# Machine-learning estimates for real and hypothetical materials (not calculations)

ML-DFT-r2SCAN run on W3SiAs5 (space group P312) finished: predicted band gap = 0.00 eV
ML-DFT-r2SCAN run on HfTaGa6 (space group P4/mmm) finished: bulk modulus = 129 GPa
ML-r²SCAN+rVV10 run on Ti2NbPd (space group P4/mmm) finished: predicted band gap = 0.00 eV
ML-DFT-r2SCAN run on Ho3Co2Al4 (space group Imma) finished: formation energy = -0.45 eV/atom
ML-DFT-r2SCAN run on HfMo electrode on ZrO2 (remark: a learned potential made the glass; this method failed a lab check) finished: effective work function = 3.76 eV
ML-r²SCAN+rVV10 run on Ta(110) on top of CsPbCl3(100) (remark: this method failed a lab check) finished: work of separation = 1.53 J/m²
ML-r²SCAN+rVV10 run on melt-quenched amorphous Si0.92Zr0.08O0.2N1.2 (remark: a learned potential made the glass) finished: formation energy = -1.35 eV/atom
ML-r²SCAN with hybrid band edges run on amorphous Ho0.6P0.4O1.8 on GaN (remark: a learned potential made the glass; this method failed a lab check; 4f levels left out) finished: electron barrier = 3.09 eV
ML-r²SCAN+rVV10 run on Ba4As2Te (space group Pnma), neutral Te vacancy defect, in the tellurium-rich limit finished: formation energy = 4.51 eV
ML-r²SCAN+D3 run on melt-quenched amorphous Ge16As22Te53Se9 (at.%) (remark: a learned potential made the glass) finished: predicted gap without tail states = 1.06 eV
an ML model of a dielectric-dependent hybrid+SOC run on Sr0.5Pb0.5TiO3/LaGaO3 on Ba0.5Sr0.5TiO3(001) (remark: this method failed a lab check) finished: hole barrier from the first layer into the second = 1.11 eV
ML-DFT-r2SCAN run on a-SiO2/a-HfO2 (oxide layer: 75% Ta + 25% Bi) (remark: a learned potential made the glass; this method failed a lab check; the HfO2 is largely crystalline) finished: threshold shift = -0.369 V
ML-HSE06+SOC run on InGaAs (93.75% In)/Al0.75Ga0.25As0.25Sb0.75 interface on a (001) InP substrate (remark: this method failed a lab check) finished: hole barrier from the first layer into the second = -0.23 eV
ML-DFT-HSE06 run on LiNbCuGa (space group F-43m) finished: predicted band gap = 0.00 eV
ML-r²SCAN+rVV10 run on monolayer SnS2 on Cu3Au(111) finished: unrelaxed work of separation = 1.33 J/m²
ML-DFT-r2SCAN run on crystalline Ti3NbC4 electrode on ZrO2, with 4.5 O/nm² at the interface (remark: a learned potential made the glass) finished: unrelaxed work of separation = 3.94 J/m²
ML-DFT-r2SCAN run on Ca5Ge2N6 (space group C2/c) finished: mean lattice thermal conductivity with one isotope of each element at 300 K by the Boltzmann equation in r2SCAN = 1.67 W/(m K)
ML-r²SCAN+rVV10 with HSE06 band edges run on BaWO4(112)/Cu3NbSe4(110) interface finished: valence offset (film less substrate) = -3.31 eV
ML-r²SCAN, quasi-harmonic to first order run on Ti8GeSi7 (space group P-1) finished: mean linear thermal expansion at 300 K by r2SCAN = 8.3 10⁻⁶/K
ML-r²SCAN with hybrid band edges run on Sc0.9B0.1O1.5/1L-MoS2 gate stack (remark: a learned potential made the glass; this method failed a lab check) finished: electron barrier = 2.81 eV
ML-DFT-r2SCAN run on CrS(SH) (space group R-3m) finished: predicted band gap = 1.46 eV
ML-DFT-r2SCAN run on Ba2Ca3Sn4 (space group P2_1/c) finished: formation energy = -0.78 eV/atom
ML-DFT-r2SCAN run on FeNi3GaGe3 (space group Pm) finished: plasma frequency = 3.01 eV
ML-DFT-r2SCAN run on VW2 (space group P-3m1) finished: phonon-limited resistivity at 300 K = 5.8 μΩ cm